ML estimates for materials that may not exist (not first-principles results)

According to ML-r2SCAN+rVV10 with HSE06 band edges, monolayer BiOCl on PtTe (remark: this method failed a lab check) has an electron barrier of 0.15 eV.
At the ML-r2SCAN+rVV10 with HSE06 band edges level, 1L-WS₂ contacted by Ni (110) (remark: this method failed a lab check) shows an electron barrier of 0.81 eV.
According to ML-r2SCAN+rVV10 with HSE06 band edges, 1L-ZrS₂ contacted by ZrSiS (remark: this method failed a lab check) has an electron barrier of 0.28 eV.
At the ML-r2SCAN+rVV10 with HSE06 band edges level, 1L-MoSi₂N₄ contacted by Pd (110) (remark: this method failed a lab check) shows an electron barrier of 0.45 eV.
At the ML-r2SCAN+rVV10 with HSE06 band edges level, 1L-HfS₂ contacted by Mg (101̄0) (remark: this method failed a lab check) shows an electron barrier of 0.25 eV.
According to ML-r2SCAN+rVV10 with HSE06 band edges, monolayer BiOI on Cr(100) (remark: this method failed a lab check) has an electron barrier of -0.69 eV.
At the ML-r2SCAN+rVV10 with HSE06 band edges level, monolayer SnS on ZrSiS (remark: this method failed a lab check) shows an electron barrier of 1.63 eV.
According to ML-r2SCAN+rVV10 with HSE06 band edges, 1L-α-In₂Se₃ (octahedral In down) contacted by Ag (100) (remark: this method failed a lab check) has an electron barrier of -0.55 eV.
At the ML-r2SCAN+rVV10 with HSE06 band edges level, 1L-WSe₂ contacted by Rh (110) (remark: this method failed a lab check) shows an electron barrier of 0.92 eV.
According to ML-r2SCAN+rVV10 with HSE06 band edges, 1L-α-In₂Se₃ (octahedral In down) contacted by AuAl₂ (111) (remark: this method failed a lab check) has an electron barrier of -0.44 eV.
According to ML-r2SCAN+rVV10 with HSE06 band edges, 1L-Bi₂Se₃ contacted by TaN (110) (remark: this method failed a lab check) has an electron barrier of -0.52 eV.
According to ML-r2SCAN+rVV10 with HSE06 band edges, monolayer MoSe2 on RuAl(110) (remark: this method failed a lab check) has an electron barrier of 0.82 eV.
At the ML-r2SCAN+rVV10 with HSE06 band edges level, 1L-ZrNCl contacted by HfTe₂ (remark: this method failed a lab check) shows an electron barrier of 0.32 eV.
According to ML-r2SCAN+rVV10 with HSE06 band edges, 1L-InSe contacted by CoSi₂ (111) (remark: this method failed a lab check) has an electron barrier of 0.74 eV.
At the ML-r2SCAN+rVV10 with HSE06 band edges level, 1L-GeS contacted by Nb (110) (remark: this method failed a lab check) shows an electron barrier of 1.14 eV.
At the ML-r2SCAN+rVV10 with HSE06 band edges level, monolayer WS2 on RuAl(110) (remark: this method failed a lab check) shows an electron barrier of 0.84 eV.
At the ML-r2SCAN+rVV10 with HSE06 band edges level, 1L-ZrSe₂ contacted by Bi (011̄2) (remark: this method failed a lab check) shows an electron barrier of 0.24 eV.
At the ML-r2SCAN+rVV10 with HSE06 band edges level, 1L-MoSSe (Se side down) contacted by Td-MoTe₂ (remark: this method failed a lab check) shows an electron barrier of 1.07 eV.
According to ML-r2SCAN+rVV10 with HSE06 band edges, 1L-SnS₂ contacted by IrO₂ (110) (remark: this method failed a lab check) has an electron barrier of 0.91 eV.
According to ML-r2SCAN+rVV10 with HSE06 band edges, 1L-GaS contacted by HfN (100) (remark: this method failed a lab check) has an electron barrier of 0.57 eV.
At the ML-r2SCAN+rVV10 with HSE06 band edges level, 1L-MoSSe (Se side down) contacted by Ru (112̄0) (remark: this method failed a lab check) shows an electron barrier of 1.02 eV.
According to ML-r2SCAN+rVV10 with HSE06 band edges, monolayer α-In2Se3 (octahedral In down) on Cd(0001) (remark: this method failed a lab check) has an electron barrier of -0.57 eV.
At the ML-r2SCAN+rVV10 with HSE06 band edges level, 1L-phosphorene contacted by Cr (110) (remark: this method failed a lab check) shows an electron barrier of 0.63 eV.
At the ML-r2SCAN+rVV10 with HSE06 band edges level, monolayer SnO on Ni(100) (remark: this method failed a lab check) shows an electron barrier of 1.87 eV.